Surrogate-model predictions

crystal  functional  remark  work of separation W_sep [J/m2]
Be (0001)/Pd2Si (11−21) interface  surrogate r²SCAN+rVV10  this method has passed no lab check, and failed one on pairs that react  2.81